# Predictions of a model fitted to DFT (not simulated directly)

- Al(111) on top of SnO$_2$(101) (rutile structure): ML-r2SCAN+rVV10 with HSE06 band edges electron Schottky barrier -0.4 eV
- HfW$_2$O$_8$ (Pma2), O interstitial, growth conditions most conducive to defect formation: ML-r2SCAN with HSE06 band edges (remark: further charges may be stable) midgap formation energy 2.1 eV
- Os$_3$Y/a-SiO$_2$ stack: ML-r2SCAN (remark: a learned potential made the glass) W$_{sep}$ (unrelaxed) 1.9 J m⁻²
- Ho$_3$Pb$_{13}$Se$_6$O$_2$ (P-6), (0001) slab: ML-RPBE WF 3.6 eV
- Mg$_3$Ga$_2$S$_6$ (R3), H interstitial: an ML model of the study of a defect (r2SCAN+rVV10, against HSE06's band edges) (remark: further charges may be stable) defect formation enthalpy at mid-gap E$_F$ under the growth conditions most favourable to the defect 1.1 eV
- GeNb$_4$Se$_8$ (Imm2), (103) slab: ML-r2SCAN E$_{surf}$ 0.4 J m⁻²
- Co4SiO8 (F-43m): ML-r2SCAN+U hole mass 8 m_e
- film of TaN(100) [Fm-3m] on Sb$_2$Se$_3$(100) [Pnma]: ML-r2SCAN+rVV10 (remark: this method failed a lab check) work per unit area to separate the interface into two free surfaces 1.1 J m⁻²
- Be dissolved in Ta at 600 K: ML-r2SCAN grain-boundary segregation free energy ΔG$_{seg}$ -1.8 eV
- crystalline MoTiC$_2$/a-Al$_2$O$_3$ stack: ML-r2SCAN (remark: a learned potential made the glass) W$_{sep}$ (unrelaxed) 0.9 J m⁻²
- Si$_{0.53}$Sn$_{0.28}$Al$_{0.19}$O$_{1.91}$ glass: ML-r2SCAN with HSE06's shift (remark: a learned potential made the glass; this method failed a lab check) predicted optical band gap (Tauc) 4.2 eV
- CdTiGe$_2$O$_7$ (C2), 300 K: ML-r2SCAN κ$_L$ (isotopically pure) 2.6 W/(m·K)